## TiMnCo4Ge2 (space group P4/mmm)
ML-r²SCAN results
shear modulus G: 105 GPa

## AgS2O6F2 (space group P-1)
ML-r²SCAN+rVV10 results
shear modulus G: 9 GPa